Values estimated by a neural network for real and hypothetical materials.

## Er3Au3Sb4 in I-43d
ML-HSE06 results
remark: 4f levels left out
estimated band gap: 0.99 eV

## YInTe₃ in R3m
ML-HSE06 results
estimated band gap: 1.06 eV

## Na₂GeO₃ (sodium germanate) in Cmc2₁
ML-DD-r2SCANH with spin-orbit coupling results
estimated band gap: 7.30 eV

## LiCaBP₂ in Pmc2₁
ML-HSEsol results
estimated band gap: 1.31 eV

## Cs₂BaAs₂O₆ in C2/m
ML-HSEsol results
estimated band gap: 5.07 eV

## SrCuSeF in P4/nmm
ML-HSE06 results
estimated band gap: 2.54 eV

## Rb₇Ga₃Sb₅Ir₂Au₆ in P31m
ML-HSE06 results
estimated band gap: 0.00 eV

## Rb2MgNp3O12 in R-3m
ML-HSE06 results
estimated band gap: 2.57 eV